Sc3CuSe5 (C2/c) by ML-DFT-r2SCAN (remark: without LO-TO splitting) => ω_max(Γ) 290 cm^-1
Zn4SeS3 (P-43m), O on S's site, in the growth that favours it most by ML-r2SCAN with HSE06 band edges (remark: further charges may be stable) => E_form (EF at midgap) 0.61 eV
Pb0.5Sr0.5SnO3/LaIn0.25Al0.75O3 heterojunction (substrate: PbSnO3(001)) by an ML model of a dielectric-dependent hybrid + SOC (remark: this method failed a lab check) => Ec(second layer) - Ec(first layer) 2.33 eV
MgCdTeSe (R3m, rhombohedral), Al on the Mg site, under the most favorable growth conditions for the defect by ML-r2SCAN+rVV10 with HSE06 band edges (remark: further charges may be stable) => E_form (EF at midgap) 0.12 eV
Pd3Mn2 (I4/mmm, tetragonal), (105) surface plane by ML-RPBE => OH adsorption energy (RPBE) -0.32 eV
CaV2O6 (calcium metavanadate) (C2/m, monoclinic), Ca antisite on the vanadium site by ML-DFT-HSE06 (remark: further charges may be stable) => acceptor ionization energy (-/0) 2.73 eV
amorphous SiO2–Al2O3–TiO2–P2O5 (55.3 mol% SiO2, 18.9 mol% Al2O3, 18.9 mol% TiO2, 6.9 mol% P2O5) by ML-DFT-r2SCAN (remark: a learned potential made the glass) => total dielectric constant (electronic + ionic) 5.89
CuGeTeO6 (P21/c, monoclinic) by ML-r2SCAN+U+rVV10 => enthalpy of formation -1.29 eV atom⁻¹
SrN6 (011) [Fddd]/LaAlO3 (110) [Pm-3m] interface by ML-r2SCAN+rVV10 with HSE06 band edges => Ev(film) - Ev(substrate) 0.13 eV
amorphous Si0.73Al0.27O1.27N0.4 by an ML model of a learned potential => mass density 2.58 g cm⁻³
K2TcI6 (potassium hexaiodotechnetate) (R-3, rhombohedral) by ML-r2SCAN+rVV10 => predicted Eg 1.21 eV
amorphous Si54Al22Ti13B11 oxide by ML-DFT-r2SCAN (remark: a learned potential made the glass) => total dielectric constant (electronic + ionic) 5.33
Zr8Tl3O2 (C2/m, monoclinic), (310) surface plane by ML-DFT-r2SCAN => electron work function 3.85 eV
Pt (111) on a Ta2C (01−11) substrate by ML-r2SCAN+rVV10 (remark: this method failed a lab check) => separation work 4.80 J/m2
K4Si12Ni3Sb4P4 (P6322, hexagonal) by ML-DFT-r2SCAN => enthalpy of formation -0.26 eV atom⁻¹
amorphous Ge18As5Sb15Se62 (at.%) by ML-r2SCAN+rVV10 (remark: a learned potential made the glass) => Young's modulus 16.7 GPa